manganese(III) arsenate (space group P2<sub>1</sub>/c)
functional: ML-r2SCAN+U, with HSE06's ε∞
static dielectric constant: 9.7

BiAsO<sub>3</sub> (space group Pnma)
functional: ML-DFT (r2SCAN)
mean lattice thermal conductivity with one isotope of each element at 300 K by the Boltzmann equation in r2SCAN: 1.93 W/(m K)

Zn<sub>2</sub>CoV<sub>2</sub>O<sub>8</sub> (space group Cmce)
functional: ML-DFT (r2SCAN)
electronic permittivity by r2SCAN: 5.00

Ti<sub>4</sub>GaN<sub>3</sub> (space group P6<sub>3</sub>/mmc)
functional: ML-DFT (r2SCAN)
phonon-limited resistivity at 300 K: 43.5 μΩ cm

Sr3P2 (space group Ia-3), (111) surface
functional: ML-r2SCAN+rVV10
ionization energy: 2.95 eV

amorphous zinc silicon zirconium oxide (Si/(Zn+Si+Zr) = 0.34, Zr/(Zn+Si+Zr) = 0.14)
functional: ML-DFT (r2SCAN)
remark: a learned potential made the glass
static dielectric constant: 10.6

Ni(001)/CaTiO<sub>3</sub>(001)
functional: ML-r2SCAN+rVV10 with HSE06 band edges
electron barrier: 0.29 eV

C<sub>4</sub>H<sub>8</sub>Br<sub>2</sub>ZnAs<sub>8</sub> (space group P2<sub>1</sub>/c)
functional: ML-r2SCAN+rVV10
electron effective mass: 1.52 electron masses

AlGa<sub>3</sub>Ag<sub>2</sub>O<sub>7</sub> (space group C2/c)
functional: ML-hybrid DFT (HSE06)
predicted band gap: 2.57 eV

Y6CO2N3 (space group C2/m)
functional: ML-DFT (r2SCAN)
shear modulus: 117 GPa

Pd<sub>2</sub>Ag<sub>5</sub> (space group C2/c)
functional: ML-r2SCAN, quasi-harmonic to first order
mean linear thermal expansion at 300 K by r2SCAN: 16.7 10⁻⁶/K

Na<sub>3</sub>WO<sub>4</sub>F (space group P4/nmm), at 300 K
functional: ML-DFT (r2SCAN)
isotopically pure lattice thermal conductivity: 1.53 W/(m K)

Ti<sub>3</sub>Re<sub>2</sub>In<sub>2</sub>(001) surface (space group I4/mmm)
functional: ML-DFT (r2SCAN)
surface energy: 0.62 J/m²

ordered LiMg<sub>0.5</sub>Cd<sub>0.5</sub>As (space group C2)
functional: ML-DD-RSH-CAM with spin-orbit coupling
predicted band gap: 1.64 eV

Ca2Nb3Pd2Au39 (space group P-3m1), (0001) surface
functional: ML-DFT (r2SCAN)
surface energy: 0.82 J/m²

IrPSe (space group Pmn2<sub>1</sub>)
functional: ML-r2SCANh
formation energy: -0.75 eV per atom